Estimates, from a fitted model

Columns: ML-estimated high-frequency dielectric constant; ML-estimated band gap energy [electron volts]; ML-estimated Debye temperature [K]
KRbLiF₃ 1.9, 10.3, 311
GdFe₀.₀₄Al₀.₉₆O₃ 4.0, 5.5, 593
LiTa₃Cd₂O₁₀ 4.4, 4.0, 390
MnHN 5.0, 2.6, 454